TaCo2 intermetallic [Fd-3m, no. 227] by ML-PBEsol + spin-orbit coupling -> ρ(300 K) 56 μΩ-cm
Cr3Si-type V3Ni by ML-PBEsol + spin-orbit coupling -> ρ(300 K) 87 μΩ-cm
Heusler Co2HfGa by ML-DFT-PBEsol -> ρ(300 K) 14 μΩ-cm
Ba13In5Ag6 intermetallic [I4/mmm, no. 139] by ML-DFT (r2SCAN) -> ρ(300 K) 184 μΩ-cm
Nb5Si3Co [P63/mcm, no. 193] by ML-DFT (r2SCAN) -> ρ(300 K) 65 μΩ-cm
Co2NiBe6 [P-62m] by ML-DFT-PBEsol -> ρ(300 K) 14 μΩ-cm
In2AsTe [P4/mmm, no. 123] by ML-DFT-PBEsol -> ρ(300 K) 16 μΩ-cm
TiSb2AsSe2 [P1, no. 1] by ML-PBEsol + spin-orbit coupling -> ρ(300 K) 65 μΩ-cm